## Sn6H5I2NaO4Se (P21/c, no. 14)
ML-DFT-r2SCAN results
r2SCAN-calculated gap in the absence of spin-orbit effects: 2.07 eV